LiTbCdSe3 (Cmcm, no. 63) by ML-r2SCAN+rVV10 shifted to the HSE06 gap → α_direct at λ = 589 nm 0.0 per μm
Sr2LaVO6 (Fm-3m, no. 225) by ML-r2SCAN shifted to the HSE06 gap → α_direct at λ = 589 nm 0.0 per μm
CaYAl3O7 (Cmm2) by ML-r2SCAN shifted to the HSE06 gap → α_direct at λ = 589 nm 0.0 per μm
Br14H30N8O4Pt (P-1, no. 2) by ML-r2SCAN+rVV10 shifted to the HSE06 gap → α_direct at λ = 589 nm 0.0 per μm
NaBr (Fm-3m, no. 225) by ML-r2SCAN shifted to the HSE06 gap → α_direct at λ = 589 nm 0.0 per μm
Hf2Ga3HSIBr7 (P-1) by ML-r2SCAN+rVV10 shifted to the HSE06 gap → α_direct at λ = 589 nm 0.0 per μm
Sr4Ce6O19 (I23, no. 197) by ML-r2SCAN shifted to the HSE06 gap → α_direct at λ = 589 nm 0.0 per μm
HgPb3Au4I12 (C2/m) by ML-r2SCAN+rVV10 shifted to the HSE06 gap → α_direct at λ = 589 nm 0.6 per μm
La2CuSnO6 (P21/m, no. 11) by ML-r2SCAN shifted to the HSE06 gap → α_direct at λ = 589 nm 0.0 per μm
Sm2PuSe5 (Pnma, no. 62) by ML-r2SCAN+rVV10 shifted to the HSE06 gap → α_direct at λ = 589 nm 16.0 per μm
NaSrB2AsF14 (R-3, no. 148) by ML-r2SCAN shifted to the HSE06 gap → α_direct at λ = 589 nm 0.0 per μm
Rb3TlTh2Te6 (C2/m) by ML-r2SCAN+rVV10 shifted to the HSE06 gap → α_direct at λ = 589 nm 0.2 per μm
Sn2UO3N (Immm, no. 71) by ML-r2SCAN shifted to the HSE06 gap → α_direct at λ = 589 nm 1.5 per μm
Se13H13F3O2 (P-1, no. 2) by ML-r2SCAN+rVV10 shifted to the HSE06 gap → α_direct at λ = 589 nm 0.0 per μm
Ca2Mo3O9 (P-1, no. 2) by ML-r2SCAN+U shifted to the HSE06 gap → α_direct at λ = 589 nm 8.7 per μm
SrAgP (P63/mmc) by ML-r2SCAN+rVV10 shifted to the HSE06 gap → α_direct at λ = 589 nm 7.5 per μm
ZrIrZnIn (F-43m, no. 216) by ML-r2SCAN shifted to the HSE06 gap → α_direct at λ = 589 nm 56.4 per μm
AsOF (Pc, no. 7) by ML-r2SCAN+rVV10 shifted to the HSE06 gap → α_direct at λ = 589 nm 0.0 per μm
Gd2CuO4 (I4/mmm) by ML-r2SCAN shifted to the HSE06 gap → α_direct at λ = 589 nm 0.0 per μm
CsKPb2As2 (P-3, no. 147) by ML-r2SCAN shifted to the HSE06 gap + SOC → α_direct at λ = 589 nm 27.1 per μm
SbS2Cl (C2/m, no. 12) by ML-r2SCAN shifted to the HSE06 gap + SOC → α_direct at λ = 589 nm 5.1 per μm
Zn(VO)2(PO4)2 (Fdd2, no. 43) by ML-r2SCAN+U shifted to the HSE06 gap → α_direct at λ = 589 nm 0.0 per μm
Al2SeO6 (Pm) by ML-r2SCAN shifted to the HSE06 gap → α_direct at λ = 589 nm 0.0 per μm
AlNbO4 (P2/c, no. 13) by ML-r2SCAN shifted to the HSE06 gap → α_direct at λ = 589 nm 0.0 per μm
Ag2V2Te3 (P63/mmc, no. 194) by ML-r2SCAN+rVV10 shifted to the HSE06 gap → α_direct at λ = 589 nm 19.4 per μm
YCr2GaO6 (P21/c) by ML-r2SCAN shifted to the HSE06 gap + SOC → α_direct at λ = 589 nm 0.0 per μm
Ge5OSe4 (I4, no. 79) by ML-r2SCAN+rVV10 shifted to the HSE06 gap → α_direct at λ = 589 nm 59.7 per μm
K2MnZnGeN2 (P-1, no. 2) by ML-r2SCAN shifted to the HSE06 gap + SOC → α_direct at λ = 589 nm 15.6 per μm
ScMnFe3F13 (Cmmm, no. 65) by ML-r2SCAN+U shifted to the HSE06 gap → α_direct at λ = 589 nm 0.1 per μm
C16H18Cl2N2Pd (P-1) by ML-r2SCAN+rVV10 shifted to the HSE06 gap → α_direct at λ = 589 nm 0.0 per μm
Rb3PbF7 (P4/mbm, no. 127) by ML-r2SCAN+U shifted to the HSE06 gap → α_direct at λ = 589 nm 0.0 per μm
Ba2CaSnTe4 (P2/m, no. 10) by ML-r2SCAN+rVV10 shifted to the HSE06 gap → α_direct at λ = 589 nm 0.0 per μm